Estimated by a model fitted to DFT

surrogate DFT-HSE06 predicts that the Ga_{Hf}-Se_{O} complex in HZO (Pc) (an ordered alloy) has an E_bind (energy released on pairing) for Ga_{Hf}′′′ + Se_{O}^{×} → (Ga_{Hf}-Se_{O})′′′ of 0.97 eV.